Estimates, from a fitted model

Room-temperature ML-estimated longitudinal sound velocity of Cu2Ga0.15Ge0.85Se3: 3.3 km s⁻¹